According to ML-r2SCAN, Mg6FeO8 (space group Fm-3m) has an electron effective mass m* of 2.21 m_0.
According to ML-r2SCAN, Pr2YO4F (space group P4/mmm) has an electron effective mass m* of 0.65 m_0.